crystal & symmetry & system & method & remark & result \\
\hline
cubic Rb$_2$O(100)/orthorhombic SrN$_6$(011) interface & - & - & ML-r²SCAN+rVV10 & this method failed a lab check & work of separation 0.21 J/m² \\
a-SiBON (27.8 at.% Si, 10.3 at.% B, 43.3 at.% O and 18.6 at.% N) & - & - & ML-r²SCAN with HSE06's shift & a learned potential made the glass; this method failed a lab check & predicted Tauc gap 5.50 eV \\
Ra$_2$Ba$_2$O(O$_2$)$_3$ & #10 & - & ML-DFT-r2SCAN & - & electronic permittivity by r2SCAN 3.57 \\
BaPd2Ag10 & Fmmm & - & ML-DFT-r2SCAN & - & predicted band gap 0.00 eV \\
Zr$_2$Ga$_3$ & #129 & (1 1 2) surface plane & ML-DFT-PBEsol & - & work function 4.11 eV \\
interface between TiAl and Si(111) & - & - & ML-r²SCAN with HSE06 band edges & this method failed a lab check & electron barrier 0.33 eV \\
B$_4$H$_7$N$_5$O$_2$ & #14 & - & ML-DFT-HSE06 & - & predicted band gap 6.03 eV \\
AuHf on amorphous SiO2 & - & - & ML-DFT-r2SCAN & a learned potential made the glass; this method failed a lab check & effective work function 3.99 eV \\